Rough figures, taken from calculations and perturbed at random.

Note on Ga on top of BeTe(001) (remark: this method failed a lab check: a barrier's change between two contacts on one III–V crystal; this method failed a lab check: a barrier's change between two nitrides or other such compounds on Si or Ge): p-SBH with approximate r2SCAN with HSE06 band edges is about 0.55 eV.
Modelling substitutional Ga on Ge or Si sites at the Ge/Si(111) interface (1.95 × 10¹⁴ atoms per square centimeter) with approximate r2SCAN, one finds that the energy of segregation from the silicon interior to the interface is -0.62 eV.
Method: approximate r2SCAN; property: ΔE relative to the closest pair (lowest found, q = +1, d = 5.68 Å); structure: the (In_Ge + S_Ge) complex in alpha-germanium; value: 1.0 eV.
Entry for an atom of arsenic inserted among 2 Ti and 6 Si neighbours in a void of the amorphous Ti0.50Si0.50 contact film on Si (sample no. 6, site no. 3): approximate r2SCAN (VASP, relaxed) n-SBH change = about 0.0 eV.
The approximate r2SCAN result for the formation energy ΔEf per vacancy of Si migration by the vacancy mechanism in Pt (Fm-3m, fcc, on Pt's site, paired with a vacancy of Pt) (remark: The final single points moved r2SCAN's barrier by -0.10 eV, so it depends on the k-points, or on which electronic state a run finds) is 0.6 eV.
With approximate r2SCAN, the charge-state transition level (2-/3-) referenced to the VBM for the (C_O + Mg_Al) complex in alpha-aluminum(III) oxide (#167) (remark: C_O–Mg_Al(-3) has rearranged away from the named sites) is about 4.1 eV.
The table lists the approximate PBE0 charge-state transition level (4+/2+) referenced to the VBM for the (S_O + S_O) complex in monoclinic gallium sesquioxide (remark: S_O–S_O(+4) may not be converged; the host may rearrange around S_O–S_O(+4)) as about 0.76 eV.
Q: What is the approximate HSE06 + spin-orbit coupling barrier height for electrons going from In0.6875Al0.3125As to InAs0.25P0.75 for the InAlAs (In content 68.75%)/InAsP (P content 75%) heterojunction, coherently strained to (110)-oriented InP? A: 0.1 eV.
The partition energy ΔE_part (Si0.75Ge0.25 − Si) obtained with approximate r2SCAN for Pb in place of Ge or Si at the interface of Si0.75Ge0.25 on Si(001) (1.69×10¹⁴ per cm²) (remark: the alloy is an ordered stand-in) is 0.0 eV.
If approximate HSE06 is used for the (In_Si + Pt_Si) complex in c-elemental silicon, the resulting Eb (n-type limit, EF = Ec, energy released on pairing) is -0.03 eV.
The barrier height for electrons going from GaAs to In0.3125Ga0.6875P for GaAs/In0.3125Ga0.6875P on GaAs(001), according to approximate HSE06 + spin-orbit coupling, is 0.40 eV.
With the approximate r2SCAN functional, the charge-state transition level (-/2-) referenced to the VBM for O on P's site next to a vacancy of Ga in zinc-blende GaP (F-43m) works out to 0.21 eV.
If approximate r2SCAN is used for the Si0.5Ge0.5/Si(001) interface containing O interstitials (0.84 × 10¹⁴ atoms per square centimeter) (remark: the alloy is an ordered stand-in), the resulting energy of segregation from the silicon interior to the interface is about 0.0 eV.
For reference, the approximate HSE06 charge-state transition level (+/0) referenced to the VBM for the (Al_B + Al_B) complex in h-boron nitride (#194) (remark: Al_B–Al_B(0) has rearranged away from the named sites) is 0.0 eV.
Question: For diffusion of Ag-site Cr via Ag vacancies in metallic silver (Ag) (#225, fcc), what is the highest saddle-point energy for solute jumps in approximate r2SCAN? Answer: 0.55 eV.
